Surrogate-model predictions for real and hypothetical materials (not simulated directly)

ML-DFT-HSE06 run on KTaOBr4 (space group C2) finished: predicted bandgap = 3.2 eV
ML-QSGW run on Rb4Pb2SeCl10 (space group #62) finished: predicted bandgap = 4.2 eV
ML-DFT-HSE06 run on Cs3Ba2PaS6 (space group #12) finished: predicted bandgap = 3.4 eV
ML-DFT-HSE06 run on K2CdZnF6 (space group #225) finished: predicted bandgap = 5.6 eV